Estimated by a model fitted to DFT

Calculations on tungsten hopping between interstitial positions in silicon carbide (SiC) [F-43m, no. 216] (3C, q = +6) with ML-predicted r2SCAN yield a migration barrier of 3.68 eV. Calculations on arsenic hopping between interstitial positions in aluminium oxide (Al2O3) [C2/m, no. 12] (θ-phase, q = +5) with ML-predicted r2SCAN yield a migration barrier of 2.2 eV. With estimated HSE06, we obtain for arsenic hopping between interstitial positions in hafnium dioxide (HfO2) [Pca2_1, no. 29] (polar orthorhombic, q = +3) a migration barrier of 2.17 eV. With surrogate r2SCAN, we obtain for molybdenum hopping between interstitial positions in zirconium oxide (ZrO2) [P4_2/nmc, no. 137] (tetragonal, q = +1) a migration barrier of 2.09 eV. Calculations on Pt migration by the interstitial mechanism in ZnS [F-43m] (zinc-blende, charge +2) with ML-estimated HSE06 yield a migration barrier of 0.84 eV.